{"compound": "CoZn₇", "space_group": "Cm", "method": "ML-r2SCAN", "interband ε_2 at 1.25 eV": 37.3}
{"compound": "InGa₂Ge₂", "space_group": "I4/mmm", "method": "ML-r2SCAN", "interband ε_2 at 1.25 eV": 43.8}
{"compound": "TaZn5Al2", "space_group": "I4/mmm", "method": "ML-r2SCAN", "interband ε_2 at 1.25 eV": 26.4}
{"compound": "HfCuMnIn", "space_group": "P4mm", "method": "ML-r2SCAN", "interband ε_2 at 1.25 eV": 26.1}
{"compound": "Sc₁₂Ti₂Co₈Ni₅", "space_group": "Cmmm", "method": "ML-r2SCAN", "interband ε_2 at 1.25 eV": 21.8}
{"compound": "ordered EuAgSn₀.₇₅Ge₀.₂₅O₄", "space_group": "Pbcm", "method": "ML-r2SCAN", "interband ε_2 at 1.25 eV": 0.90}
{"compound": "La₁₂Ti₆Zn₂Ga₄As₃", "space_group": "Fm3̄m", "method": "ML-r2SCAN", "interband ε_2 at 1.25 eV": 32.0}
{"compound": "Ca₂Ir₂Hf", "space_group": "Fdd2", "method": "ML-r2SCAN", "interband ε_2 at 1.25 eV": 21.3}
{"compound": "VHfMn2", "space_group": "P4332", "method": "ML-r2SCAN", "interband ε_2 at 1.25 eV": 28.5}
{"compound": "Ti3TaRh4", "space_group": "P31m", "method": "ML-r2SCAN", "interband ε_2 at 1.25 eV": 35.1}
{"compound": "TaMoNiIr", "space_group": "Pmmm", "method": "ML-r2SCAN", "interband ε_2 at 1.25 eV": 38.8}
{"compound": "YCoMg₅", "space_group": "P4/mmm", "method": "ML-r2SCAN", "interband ε_2 at 1.25 eV": 27.7}
{"compound": "Sr3Ni4Mg4", "space_group": "I-43m", "method": "ML-r2SCAN", "interband ε_2 at 1.25 eV": 23.2}
{"compound": "Mg3Al15ZnInGa3", "space_group": "I4mm", "method": "ML-r2SCAN", "interband ε_2 at 1.25 eV": 63}
{"compound": "Si₃Ge₂Te₆", "space_group": "R3̄m", "method": "ML-r2SCAN+rVV10", "interband ε_2 at 1.25 eV": 19.2}
{"compound": "Ca₂B₁₂P₇", "space_group": "Cm", "method": "ML-r2SCAN", "interband ε_2 at 1.25 eV": 3.04}
{"compound": "La₅S₇", "space_group": "C2/m", "method": "ML-r2SCAN", "interband ε_2 at 1.25 eV": 1.94}
{"compound": "FeCo4Te2PdS8", "space_group": "R-3m", "method": "ML-r2SCAN", "interband ε_2 at 1.25 eV": 19.1}
{"compound": "Sc2In3Zr", "space_group": "Cmmm", "method": "ML-r2SCAN", "interband ε_2 at 1.25 eV": 21.3}
{"compound": "Zr3NiInPtSn3", "space_group": "P-6", "method": "ML-r2SCAN", "interband ε_2 at 1.25 eV": 26.0}
{"compound": "ZrCu₄TeIr₅", "space_group": "Pmm2", "method": "ML-r2SCAN", "interband ε_2 at 1.25 eV": 34.6}
{"compound": "Sr₂RuB₆", "space_group": "Pbam", "method": "ML-r2SCAN", "interband ε_2 at 1.25 eV": 10.8}
{"compound": "Sr₂CaGe₂", "space_group": "P4/mbm", "method": "ML-r2SCAN", "interband ε_2 at 1.25 eV": 10.4}
{"compound": "LaNi₂O₂", "space_group": "I4/mmm", "method": "ML-r2SCAN", "interband ε_2 at 1.25 eV": 7.2}